Estimates for ideal, clean interfaces

We ran estimated r²SCAN+rVV10 on I4/mcm CuAl2(101) on Cmce Ga(100) and found that its interfacial work of separation is 1.72 J/m².

When CdS(11-20) (P6$_{3}$mc) with a Cu(110) (Fm-3m) overlayer is calculated with estimated r²SCAN+rVV10 (remark: this method failed a lab check: work of separation), the interfacial work of separation is 1.43 J/m².

When P4/mmm NbRu(111) on P63/mmc Be(0001) is calculated with estimated r²SCAN+rVV10, the interfacial work of separation is 4.62 J/m².

When RuAl(110) (Pm-3m) with a Rh(100) (Fm-3m) overlayer is calculated with estimated r²SCAN+rVV10, the interfacial work of separation is 4.86 J/m².